All results below come from a machine-learned surrogate that estimates what the named method would give; none is a calculation or measurement. Some random noise has been added.

Evaluating the pairwise binding energy for Ge (Fd-3m) containing an extra Cr atom between lattice sites and one C atom in an interstitial position as nearest neighbours (remark: all defects neutral) with ML-HSE06 gives 2.0 eV.
The ML-HSE06 value of the incremental interstitial binding energy for Si (Fd-3m) containing Nb at an interstitial site attached to the vacancy-centred B4V cluster (remark: all defects neutral) is 3.81 eV.
Going by ML-HSE06, the defect-pair binding energy for the S interstitial in the first coordination shell of an extra F atom between lattice sites in germanium (remark: all defects neutral) should be 1.11 eV.
If ML-HSE06 is used for one Mn atom in an interstitial position immediately neighbouring the Ga-on-Ge substitution in SiGe (F-43m) (remark: all defects neutral), the resulting binding energy is 1.3 eV.
